These calculated values have been blurred a little, so none is exact

We ran approximate r2SCAN on mobile interstitial H in fcc Ni and found that its migration energy (in all three dimensions) is 0.43 eV. We ran approximate HSE06 on an empty Si lattice site as a nearest neighbour of B at a site normally held by Si in 4H-SiC (remark: B_Si–v_Si(+1) can rearrange into a lower defect; B_Si–v_Si(0) can rearrange into a lower defect; B_Si–v_Si can rearrange into a lower defect; at or just beyond a band edge in HSE06) and found that its energy of the +1/0 transition above the valence band top is -0.27 eV. When the 1NN complex of Sr substituting for Hf with Y substituting for Hf in monoclinic HfO2 [P21/c] is calculated with approximate HSE06 (remark: the host may rearrange around Sr_Hf–Y_Hf(0); the host may rearrange around Sr_Hf(+1)), the binding energy (attraction positive) for Sr_Hf(+1) + Y_Hf(-1) → Sr_Hf–Y_Hf(0) is 0.57 eV. We ran approximate HSE06 on a carbon atom occupying a phosphorus site paired with carbon replacing a phosphorus atom in zinc-blende InP [F-43m] (remark: at or just beyond a band edge in HSE06) and found that its +4/+2 thermodynamic level (from VBM) is -0.12 eV. We ran approximate HSE06 on Ge substituting for Ga and substitutional N on the O site side by side in beta-Ga2O3 and found that its transition level above valence band (+1/0) is 1.9 eV. When the Y-on-Zr substitution next to N at a site normally held by O in monoclinic ZrO2 [P21/c] is calculated with approximate HSE06, the neutral-state association energy is 1.35 eV. When C at a site normally held by Si next to the Mg-on-Si substitution in alpha-quartz SiO2 [P3221] is calculated with approximate HSE06 (remark: C_Si–Mg_Si(+2) can rearrange into a lower defect; the host may rearrange around C_Si–Mg_Si(+2); C_Si–Mg_Si can rearrange into a lower defect; the host may rearrange around Mg_Si(+1); a lower state of Mg_Si(+1) may be missing), the binding energy when E_F lies at the valence band's top is 1.4 eV. When the interstitial La atom in charge state +3 in orthorhombic Si2N2O is calculated with approximate r2SCAN, the hopping barrier for long-range diffusion (along [0 0 1]) is 1.46 eV. We ran approximate HSE06 on Ti replacing a Hf atom paired with a H atom at an interstitial site in HfZrO4 [Pc] (an ordered alloy) and found that its neutral binding energy is 2.44 eV. When the Al_Si-Se_Si complex in silicon is calculated with approximate HSE06, the ε(+1/0) above the valence band maximum is 1.32 eV. We ran approximate HSE06 on the nearest-neighbour pair of the Si_Ga substitutional defect and one Li atom in place of a host Ga atom in hexagonal GaN and found that its neutral-state association energy is 2.83 eV. When vanadium interstitial migration in trigonal lanthanum sesquioxide (La2O3) [#164] (hexagonal, doubly positive, unpaired electrons: 3) is calculated with approximate r2SCAN (remark: The lowest form's or the saddle's largest moves, in the smaller cell and then in HSE06, add up to over 0.8 Å, so HSE06's value is less sure), the migration barrier (within the (0 0 1) plane) is 1.99 eV. We ran approximate HSE06 on a single N vacancy and a single B vacancy side by side in cubic BN and found that its transition level above valence band (+2/+1) is 1.22 eV. When Hf atom at an interstitial site [+2] in WSe2 [P63/mmc] (bulk 2H, unpaired electrons: 2) is calculated with approximate r2SCAN (remark: r2SCAN's barrier changed by -0.15 eV from the smaller supercell to the larger, so it may not be converged in the cell's size), the activation energy for migration (within the (0 0 1) plane) is 0.88 eV. When a nearest-neighbor pair of a Cu interstitial and Ga on the Al site in alpha-Al2O3 [R-3c] is calculated with approximate HSE06 (remark: the host may rearrange around Ga_Al–Cu_i(-1)), the +1/-1 charge-state transition energy above the VBM is 6.66 eV. We ran approximate HSE06 on Li at a site normally held by Zn directly beside the Sn_In substitutional defect in crystalline InGaZnO4, with Ga and Zn ordered in rows and found that its binding energy with the Fermi level at mid-gap is 0.58 eV.